ML estimates for known or invented materials

orthorhombic Rh2Y3Ge7 (#65) by ML-DFT-r2SCAN -> DOS at E_F 0.422 per eV per atom